Machine-learning estimates, not calculations

ML-estimated r2SCAN+rVV10 run on Pm-3m HfIr3(100) on Cmcm SrSn(111) finished: work of separation = 3.39 J/m²
ML-estimated r2SCAN+rVV10 run on Hf5Si3(10-10)/ThNi2(10-11) finished: work of separation = 3.55 J/m²
ML-estimated r2SCAN+rVV10 run on boron phosphide (100)/ε-GaSe(0001) finished: work of separation = 0.26 J/m²
ML-estimated r2SCAN+rVV10 run on Im-3m W(100) on P6/mmm YB2(11-20) finished: work of separation = 4.31 J/m²